Approximate values: calculated results with some random noise added.

For reference, the approximate r²SCAN+rVV10 with HSE06 band edges conduction band offset of CaF₂ with respect to InGaP₂ for fluorite CaF₂(110) on top of tetragonal InGaP₂(112) [zincblende (110)] is 2.2 eV.
Note that the approximate DFT-HSE06 E_b (neutral defects, positive = bound) for an oxygen–zirconium divacancy in zircon (ZrSiO₄) (remark: the host may rearrange around v_Zr(0)) is 6.25 eV.
Property: conduction band offset of GaAs₀.₇₅P₀.₂₅ with respect to AlP₀.₆₈₇₅Sb₀.₃₁₂₅; system: AlP0.6875Sb0.3125/GaAs0.75P0.25 on GaAs(001); approximate HSE06 + SOC value: about 0.1 eV.
With the approximate PBE0 functional, the ε(+/0) − E_v for a C-for-Si substitution complexed with Cu in an interstitial position in α-quartz SiO₂ (P3₂21) (remark: C_Si–Cu_i can rearrange into a lower defect) works out to 4.9 eV.
Note that the approximate DFT-r2SCAN (0 0 1) in-plane migration barrier (upper bound) for Ga migration by the interstitial mechanism in Al2O3 (C2/m, θ-phase, charge +1) is 2.18 eV.
With the approximate DFT-r2SCAN functional, the E_b (S_As• + Va_As′ ⇌ (S_As-Va_As)×, positive = bound) for a S-for-As substitution complexed with a vacant As site in gallium arsenide GaAs (remark: the host may rearrange around S_As–v_As(0); S_As–v_As can rearrange into a lower defect; v_As can rearrange into a lower defect) works out to about 0.8 eV.
Estimated impurity-vacancy binding energy (positive for attraction) for vacancy-assisted diffusion of substitutional Ag on Mo sites in Mo (approximate DFT-r2SCAN): 0.5 eV.
Applied to Ru with In in solid solution (400 K), approximate DFT-r2SCAN gives the segregation energy at the most favorable site as about -1.2 eV.
